Compound	Symmetry	Functional	Interband imaginary permittivity ε″ at 1.25 eV
cubic Sc₃ZnNi₂Au₃	#217	ML-r²SCAN	22.0
trigonal Sr₂PtCd₆	#164	ML-r²SCAN	30.6
monoclinic Pd₆Cu₂Sc	#12	ML-r²SCAN	36.1
orthorhombic UPtSb	#62	ML-r²SCAN	21.1